ML-estimated direct gap [Sn0.85In0.15S] = 1.11 electronvolts
ML-estimated direct gap [Li3Mo3P3N17] = 3.46 electronvolts
ML-estimated direct gap [Si0.94Ge0.06C] = 3.88 electronvolts